Machine-learning estimates for known or invented materials (not calculations):

Q: What does ML-r2SCAN, quasi-harmonic to first order give for hexagonal Hf3TiAl3 (P6mm, hexagonal)?
A: The mean linear thermal expansion coefficient at 300 K from r2SCAN is 7.9 ×10⁻⁶ K⁻¹.

Task: estimate the ML-DFT (r2SCAN) result for tetragonal PrSn5Bi6TeAs (I4mm, tetragonal).
Answer: plasma energy 3.55 eV

Task: estimate the ML-r2SCAN with HSE06 band edges result for the ZnSe(001)/Zr3In interface (remark: this method failed a lab check).
Answer: Schottky barrier height for electrons 0.82 eV

Q: What does ML-r2SCAN+U+rVV10 give for tetragonal Mn4CdIrBr14 (P4/n, tetragonal)?
A: The electron band mass is 6.5 m₀.

Q: What does ML-DFT (r2SCAN) give for paired P-on-Sc and Sc-on-P antisites in orthorhombic Sc14Cr7P2C (P212121, orthorhombic) (charge: 0)?
A: The formation energy of a close antisite pair is 2.69 eV.

Q: What does ML-DFT (r2SCAN) give for orthorhombic CaAg5Ga7 (Imm2, orthorhombic)?
A: The predicted energy gap is 0.00 eV.

Task: estimate the ML-r2SCAN+rVV10 with HSE06 band edges result for the N_Te defect in rhombohedral CdAlSbTe (R3m, rhombohedral) (in the growth limit that most favours this defect) (remark: further charges may be stable).
Answer: formation energy (EF = Eg/2) 3.20 eV

Task: estimate the ML-DFT (r2SCAN) result for the AlGaAs2(001)/ZrGe2 interface.
Answer: interface energy E_int 0.17 J/m^2

Task: estimate the ML-hybrid DFT (HSE06) result for orthorhombic Rb2Cr2TcBr9Cl3 (Fmm2, orthorhombic).
Answer: predicted energy gap 2.37 eV

Task: estimate the ML-DFT (r2SCAN) result for the orthorhombic BaBiAgSe3 (130) surface (Cmcm, orthorhombic).
Answer: E_vac − E_VBM 4.46 eV

Task: estimate the ML-DFT (r2SCAN) result for trigonal Ba4Sr2Pd3O12 (P3m1, trigonal).
Answer: high-frequency dielectric constant 4.94

Q: What does ML-DFT-PBEsol give for monoclinic Nd8Mg4ZrTi3O24 (P2/c, monoclinic) (remark: 4f levels left out)?
A: The predicted energy gap is 3.27 eV.

Task: estimate the ML-DFT (r2SCAN) result for the (011) surface of ZrPb2Se (Cmcm).
Answer: work function 3.96 eV

Task: estimate the ML-r2SCAN with hybrid band edges result for an amorphous Ta0.7Si0.3O2.35 gate dielectric on GaN (remark: a learned potential made the glass; this method failed a lab check).
Answer: conduction-edge offset (insulator relative to the semiconductor) 1.56 eV

Q: What does ML-r2SCAN+rVV10 give for the monoclinic Y6GaSe5 (10-1) surface (C2/m, monoclinic)?
A: The work function is 2.85 eV.

Q: What does ML-r2SCAN+rVV10 give for triclinic ScAt·2H2O (P-1, triclinic)?
A: The electron band mass is 3.3 m₀.